## Bi4Se3 (0001)/V (111) interface
ML-r2SCAN+rVV10 results
remark: this method failed a lab check
ideal work of separation: 3.18 J m⁻²

## interface of InP with AlAs1−xSbx (x = 0.6875) on a (110) InP substrate
ML-HSE06 + SOC results
remark: this method failed a lab check
conduction-band offset (AlAs0.3125Sb0.6875 minus InP): 0.49 eV

## Ir with Y in solid solution (800 K)
ML-r²SCAN results
intergranular segregation free energy: -1.45 eV

## triclinic MgV2O6 in P-1, No. 2, (011) surface, from the bulk band edges
ML-r2SCAN+U results
VBM depth below vacuum: 9.15 eV